ML estimates (not first-principles results).

arsenic-antimony-boron-tellurium glass (21 at.% As, 23 at.% Sb, 19 at.% B and 37 at.% Te) by ML-r2SCAN (remark: a learned potential made the glass) -> total dielectric constant (electronic + ionic) 26.6
Si2SeS3 [P-1] by ML-r2SCAN+rVV10 -> compression modulus 14.2 GPa
TiZn2Pt3CO11 [P3m1] by ML-r2SCAN+U -> hole effective mass m_h* 3.2 mₑ
AgInTeS [P1̄] by ML-r2SCAN and r2SCAN+rVV10 -> high-frequency dielectric constant ε_∞ 8.1
BeSb2O6 [P42/mnm], Li on Be's site, in the growth that favours it most by ML-r2SCAN with HSE06 band edges (remark: further charges may be stable) -> formation energy with the Fermi level at midgap 1.20 eV
Sc4SnGeC [Cmcm] by ML-PBEsol -> compression modulus 91 GPa
Cs₃Ga₃Te₈PbCl₁₆ [P1̄] by ML-r2SCAN+rVV10 -> hole effective mass m_h* 4.1 mₑ
Rb₃MgZnBi₃Se₈ [I4̄2d] by ML-r2SCAN -> clamped-ion permittivity ε_∞ computed with the r2SCAN functional 7.36
amorphous As16Ge16Co7Se61 by ML-r2SCAN (remark: a learned potential made the glass) -> total dielectric constant (electronic + ionic) 9.5
SrAl(BO₃)F₂ [P6̄2c], fluorine-site vacancy by ML-DD-RSH-CAM (remark: further charges may be stable) -> (−/0) defect level above the top of the valence band 8.30 eV
amorphous Ta50Ti50 oxynitride with 33% N by ML-r2SCAN+rVV10 (remark: a learned potential made the glass) -> material density 6.69 g/cc
4H-SiC(0001) covered by MoB by ML-r2SCAN with HSE06 band edges (remark: this method failed a lab check) -> n-type Schottky barrier 1.26 eV
Ta₃Sb/a-Al₂O₃, with 4.5 interfacial O atoms per nm² by ML-r2SCAN (remark: a learned potential made the glass; this method failed a lab check) -> effective gate work function φ_m,eff 4.39 eV
Sr2MnO3F [P4/nmm], at 300 K by ML-r2SCAN+U -> κ_lat without phonon-isotope scattering 3.21 W m-1 K-1
ZrVSi on ZnO(0001) by ML-r2SCAN -> γ_int -2.84 J m-2
MgBe3Al4Zn5Sb4Te9 [P1], (01-1) surface, from the bulk band edges by ML-r2SCAN+rVV10 -> ionisation energy 5.17 eV